Estimated by a model fitted to DFT

Formula & Theory & Remark & Interfacial work of separation [J m⁻²] \\
\hline
LaRh$_2$(100)/Pt$_2$Si(100) stack & estimated r²SCAN+rVV10 & - & 3.08 \\
AgCu$_2$PS$_4$(110)/OsP$_2$(010) stack & estimated r²SCAN+rVV10 & - & 0.94 \\
Ta$_2$Se(001)/SrHBr(001) stack & estimated r²SCAN+rVV10 & this method failed a lab check: work of separation & 0.25 \\
R-3m TlErS2(0001) on Fmmm Rb2P3(111) & estimated r²SCAN+rVV10 & - & 0.39 \\
B$_6$P(01-12)/TlF(001) stack & estimated r²SCAN+rVV10 & - & 2.05 \\
LuS(100)/CoAsS(010) stack & estimated r²SCAN+rVV10 & this method failed a lab check: work of separation & 2.05 \\
CuAu$_3$(110)/ZrPtGe(001) stack & estimated r²SCAN+rVV10 & - & 2.86 \\
Fm-3m YH2(111) on R-3m RbLaO2(0001) & estimated r²SCAN+rVV10 & this method failed a lab check: work of separation & 0.22 \\
FeNi$_3$(110)/LiZn(110) stack & estimated r²SCAN+rVV10 & - & 3.18 \\
Zr$_9$S$_2$(001)/OsSb$_2$(101) stack & estimated r²SCAN+rVV10 & this method failed a lab check: work of separation & 3.46 \\
SrSnO$_3$(101)/Sr$_3$Sn$_2$O$_7$(100) stack & estimated r²SCAN+rVV10 & - & 2.87 \\
Hf(0001)/NbAs$_2$(20-1) stack & estimated r²SCAN+rVV10 & - & 3.69 \\
I-42d ZnCN2(110) on I41/a CaMoO4(101) & estimated r²SCAN+rVV10 & - & 0.97 \\
MoB$_2$(10-14)/Mo(111) stack & estimated r²SCAN+rVV10 & - & 4.06 \\
ZrRu(110)/PdCoO$_2$(01-15) stack & estimated r²SCAN+rVV10 & - & 3.86 \\
Fd-3m Bi2Ir2O7(100) on Pm-3m YZn(110) & estimated r²SCAN+rVV10 & - & 4.34 \\